ML-DFT (r2SCAN) gives tetragonal Hf3Al4Ge4O20 (space group I-4m2) an electronic permittivity of 3.6.
ML-hybrid DFT (HSE06) gives Y2Se5O13 (space group P-1) an electronic permittivity of 3.3.
ML-hybrid DFT (HSE06) gives tetragonal K2Na(NH2)3 (space group P4_2/m) an electronic permittivity of 2.5.
ML-DFT (r2SCAN) predicts that orthorhombic La2Y4Al3P9 (space group Cmme) has an electronic permittivity by r2SCAN of 12.
ML-r2SCANh gives C16H14Cl2O3 (space group F-43m) an electronic permittivity of 2.6.
ML-hybrid DFT (HSE06) predicts that orthorhombic CaCdSe2 (space group Pmc2_1) has an electronic permittivity of 4.7.
ML-r2SCAN+U+rVV10 and HSE06 gives KSrCl3 (space group P63/mmc) an electronic permittivity of 2.4.
ML-hybrid DFT (HSE06) gives monoclinic La3Cu3ReAs2O12 (space group C2/m) an electronic permittivity of 4.9.
ML-hybrid DFT (HSE06) gives monoclinic B3CrO6 (space group C2) an electronic permittivity of 3.1.
ML-r2SCAN+U predicts that tetragonal V4Te5O25 (space group I-4) has an electronic permittivity of 4.6.
ML-r2SCAN+U predicts that tetragonal NdCrO4 (space group I4_1/amd) has an electronic permittivity of 4.3.
ML-hybrid DFT (HSE06) gives monoclinic ZnSc2GeO6 (space group P2_1/m) an electronic permittivity of 3.8.